Estimates from a network trained on simulations for real and hypothetical materials

## triclinic Ge3Zn4 (P-1), (010)-oriented surface
ML-r2SCAN results
workfunction: 4.54 eV

## orthorhombic Sc4Se2Te (Cmcm), (130)-oriented surface
ML-PBEsol results
workfunction: 3.18 eV

## monoclinic As5ScTi5 (C2/m), (010)-oriented surface
ML-r2SCAN results
workfunction: 4.17 eV

## monoclinic Al4PtZr4 (C2/m), (20-1)-oriented surface
ML-r2SCAN results
workfunction: 3.74 eV

## tetragonal Al11Co13 (P4/mmm), (001)-oriented surface
ML-r2SCAN results
workfunction: 4.29 eV

## hexagonal Fe4HoMn (P63mc), (21-30)-oriented surface
ML-r2SCAN results
workfunction: 3.56 eV

## cubic AlLiMgPt (F-43m), (110)-oriented surface
ML-r2SCAN results
workfunction: 3.96 eV

## orthorhombic Ir4La3Mg4 (Immm), (013)-oriented surface
ML-r2SCAN results
workfunction: 3.13 eV

## trigonal Ag4BaBi4Sr3 (P-3m1), (01-14)-oriented surface
ML-r2SCAN+rVV10 results
workfunction: 3.46 eV

## orthorhombic Pt4Si4Y3 (Immm), (001)-oriented surface
ML-r2SCAN results
workfunction: 2.98 eV

## Cu9Si2NiAu (I4/mmm), (301) surface
ML-r2SCAN results
workfunction: 4.90 eV

## monoclinic C3Fe2V2 (C2/m), (001)-oriented surface
ML-r2SCAN results
workfunction: 4.26 eV